Estimates for ideal, clean interfaces

{"formula": "TaO2(100) [P4_2/mnm] deposited on Nb3B4(001) [Immm]", "xc": "ML-estimated r2SCAN+rVV10", "work of separation [J/m²]": 2.41}
{"formula": "Pm-3m PrCd(111) on I4/mmm TiAl3(001)", "xc": "ML-estimated r2SCAN+rVV10", "work of separation [J/m²]": 2.31}
{"formula": "W5Si3(110) [I4/mcm] deposited on HfB2(10-11) [P6/mmm]", "xc": "ML-estimated r2SCAN+rVV10", "work of separation [J/m²]": 3.66}
{"formula": "Sc2S3(001) [Fddd] deposited on CdZnTe2(112) [P-4m2] [zincblende (110)]", "xc": "ML-estimated r2SCAN+rVV10", "work of separation [J/m²]": 0.42}
{"formula": "PtAl(110) [P2_13] deposited on Cu3NbSe4(110) [P-43m]", "xc": "ML-estimated r2SCAN+rVV10", "remark": "this method failed a lab check: work of separation", "work of separation [J/m²]": 1.25}
{"formula": "Cmcm CrB(010) on P21/m Ir4Si5(001)", "xc": "ML-estimated r2SCAN+rVV10", "work of separation [J/m²]": 4.66}
{"formula": "Ta2Ni(211) [I4/mcm] deposited on V2AlC(0001) [P6_3/mmc]", "xc": "ML-estimated r2SCAN+rVV10", "work of separation [J/m²]": 5.36}
{"formula": "MgI2(0001) [P-3m1] deposited on BaZrN2(001) [P4/nmm]", "xc": "ML-estimated r2SCAN+rVV10", "work of separation [J/m²]": 0.29}